Machine-learning estimates, not calculations

Within ML-HSE06, As on N's site next to Na on Ga's site in wurtzite GaN (P63mc) is found to have a binding energy of the complex (isolated defects minus complex) for As(N)⁺ + Na(Ga)⁺ + h⁺ -> (As(N)–Na(Ga))³⁺ of 2.76 eV.